Approximate values from a learned model for known or invented materials (not first-principles results)

* NbPb (space group P6/mmm): ML-DFT (r2SCAN) αs (opaque sample) 44 %